ML estimates for materials that may not exist (not first-principles results):

Ag (100)/ML PtSe₂ | ML-r2SCAN+rVV10 | unrelaxed work of separation W_sep 0.91 J m-2
monolayer PtTe2 on TaS2 | ML-r2SCAN+rVV10 | unrelaxed work of separation W_sep 0.36 J m-2
Td-WTe₂/ML WSi₂N₄ | ML-r2SCAN+rVV10 | unrelaxed work of separation W_sep 0.27 J m-2
Ru (101̄0)/ML GeS | ML-r2SCAN+rVV10 | unrelaxed work of separation W_sep 3.76 J m-2
Nb₂CS₂/ML GeS | ML-r2SCAN+rVV10 | unrelaxed work of separation W_sep 0.35 J m-2
Bi (011̄2)/ML MoSi₂N₄ | ML-r2SCAN+rVV10 | unrelaxed work of separation W_sep 0.29 J m-2
VN (100)/ML Sb₂Te₃ | ML-r2SCAN+rVV10 | unrelaxed work of separation W_sep 0.54 J m-2
Ir (110)/ML GaSe | ML-r2SCAN+rVV10 | unrelaxed work of separation W_sep 1.27 J m-2
monolayer InSe on Ag(100) | ML-r2SCAN+rVV10 | unrelaxed work of separation W_sep 0.60 J m-2
monolayer phosphorene on Ni(100) | ML-r2SCAN+rVV10 | unrelaxed work of separation W_sep 4.22 J m-2
Al (111)/ML ZrSe₃ | ML-r2SCAN+rVV10 | unrelaxed work of separation W_sep 0.98 J m-2
Ir (110)/ML BiOBr | ML-r2SCAN+rVV10 | unrelaxed work of separation W_sep 0.76 J m-2
Ir (111)/ML PdSe₂ | ML-r2SCAN+rVV10 | unrelaxed work of separation W_sep 2.70 J m-2
Sn (101)/ML GaSe | ML-r2SCAN+rVV10 | unrelaxed work of separation W_sep 0.28 J m-2
TaC (100)/ML GaS | ML-r2SCAN+rVV10 | unrelaxed work of separation W_sep 0.70 J m-2
TaC (100)/ML WSe₂ | ML-r2SCAN+rVV10 | unrelaxed work of separation W_sep 0.60 J m-2
Rh (111)/ML Bi₂Te₃ | ML-r2SCAN+rVV10 | unrelaxed work of separation W_sep 1.89 J m-2
NbSe₂/ML WSe₂ | ML-r2SCAN+rVV10 | unrelaxed work of separation W_sep 0.32 J m-2
monolayer GeSe on MoSi2(110) | ML-r2SCAN+rVV10 | unrelaxed work of separation W_sep 1.45 J m-2
Mo (111)/ML BiOCl | ML-r2SCAN+rVV10 | unrelaxed work of separation W_sep 0.76 J m-2
RhTe₂/ML BiOCl | ML-r2SCAN+rVV10 | unrelaxed work of separation W_sep 0.23 J m-2
Os (0001)/ML PtTe₂ | ML-r2SCAN+rVV10 | unrelaxed work of separation W_sep 1.83 J m-2
monolayer α-In2Se3 (octahedral In down) on Td-MoTe2 | ML-r2SCAN+rVV10 | unrelaxed work of separation W_sep 0.27 J m-2
Os (0001)/ML BiOBr | ML-r2SCAN+rVV10 | unrelaxed work of separation W_sep 0.50 J m-2